# Predictions of a model fitted to DFT for possibly hypothetical materials (not first-principles results)

compound	space group	system	method	remark	result
tetragonal calcium molybdate (001) covered by rock-salt niobium nitride (100)	-	-	ML-r2SCAN+rVV10	this method failed a lab check	work of separation W_sep 1.29 J m-2
amorphous SiO2/HfO2 with an oxide layer of 75% V and 25% Ti	-	-	ML-r²SCAN	a learned potential made the glass; this method failed a lab check; the HfO2 is largely crystalline	threshold-voltage change (ΔVTH) -0.220 V
Ge/Si0.875Ge0.125 on Si0.9375Sn0.0625(001)	-	-	ML-HSE06+SOC	this method failed a lab check	valence band offset (Ge relative to Si0.875Ge0.125) 0.84 eV
AgMg(110) on calcium titanate (001)	-	-	ML-r2SCAN+rVV10 with HSE06 band edges	-	n-type Schottky barrier 0.10 eV
magnesium	I41/amd, no. 141	dilute Co solute	ML-r²SCAN	-	ΔH_sol (elemental solute reference) 0.76 eV
magnesium sulfide	F-43m, no. 216	neutral vacant magnesium site (Va_Mg), μ_Mg at the Mg-rich limit	ML-r2SCAN+rVV10	-	E_f 6.74 eV
Ta3VC4	Pm-3m	neutral V vacancy, V-rich	ML-r²SCAN	-	E_f 2.90 eV
P-4m2 InGaSb2(100) [zincblende (110)] on P-43m Cu3NbSe4(110)	-	-	ML-r2SCAN+rVV10	this method failed a lab check	work of separation W_sep 0.63 J m-2
a-SiO2/a-HfO2 interface with Ti–La oxide interlayer (cation ratio 75:25)	-	-	ML-r²SCAN	a learned potential made the glass; this method failed a lab check; the HfO2 is largely crystalline	threshold-voltage change (ΔVTH) -0.219 V
GdAuS2	R-3m, no. 166	neutral vacant gadolinium site (Va_Gd), μ_Gd at the Gd-rich limit	ML-r2SCAN+rVV10	-	E_f 9.46 eV
amorphous Ta26.84Sn1.73Si0.29O71.14	-	-	ML-r²SCAN	a learned potential made the glass	static relative permittivity 18.5
Gd2OS2 (101) surface	Pnma, no. 62	from the bulk band edges	ML-HSE	-	ionization energy 6.72 eV